# Values estimated by a neural network for known or invented materials

Task: estimate the ML-r2SCAN with HSE06 band edges result for a TiRu contact on CdS(10-10) (remark: this method failed a lab check).
Answer: electron injection barrier 0.1 eV

Task: estimate the ML-r2SCAN with HSE06 band edges result for ScAl3 on Si(110) (remark: this method failed a lab check).
Answer: electron injection barrier 0.4 eV

Task: estimate the ML-r2SCAN with HSE06 band edges result for an YCu5 contact on N-terminated diamond(001) (remark: this method failed a lab check).
Answer: electron injection barrier 3.5 eV

Q: What does ML-r2SCAN with HSE06 band edges give for La3Se4 on N-terminated diamond(001) (remark: this method failed a lab check)?
A: The electron injection barrier is 3.4 eV.